Estimates, from a fitted model

# ML-estimated thermal conductivity [W/(m K)]; ML-estimated volume modulus [GPa]; ML-estimated atomic volume [Å³]
Re<sub>0.8</sub>Mo<sub>0.2</sub>F<sub>4</sub> | 1.96 25.0 13.68
B2Se3 | 8.7 18.3 22.0
GaTe0.65Se0.35 | 6.3 34.4 27.8
Cd<sub>0.96</sub>Zn<sub>0.04</sub>Te (F-43m, cubic) | 3.37 41.5 33.1
Rb<sub>3</sub>Bi<sub>2</sub>Cl<sub>9</sub> | 0.375 15.3 32.0
Cu<sub>0.68</sub>Ba<sub>0.32</sub>Cr<sub>2</sub>S<sub>4</sub> | 1.87 85 18.16
V<sub>2</sub>S<sub>5</sub> | 3.46 40.8 18.28
NdPdMo<sub>2</sub> | 16.0 134 18.83